1. melt-quenched amorphous Ge<sub>0.76</sub>B<sub>0.24</sub>O<sub>1.561</sub>N<sub>0.213</sub>: ML-r2SCAN meta-GGA (remark: a learned potential made the glass) static dielectric constant 6.06
2. melt-quenched amorphous Ge<sub>29</sub>Te<sub>23</sub>Se<sub>28</sub>S<sub>20</sub>: ML-r2SCAN meta-GGA (remark: a learned potential made the glass) static dielectric constant 10.7
3. melt-quenched amorphous 54In<sub>2</sub>O<sub>3</sub>·38.7SnO<sub>2</sub>·7.3Ga<sub>2</sub>O<sub>3</sub>: ML-r2SCAN meta-GGA (remark: a learned potential made the glass) static dielectric constant 15.6
4. melt-quenched amorphous 49.2SnO<sub>2</sub>·48.2GeO<sub>2</sub>·2.6Ga<sub>2</sub>O<sub>3</sub>: ML-r2SCAN meta-GGA (remark: a learned potential made the glass) static dielectric constant 11.2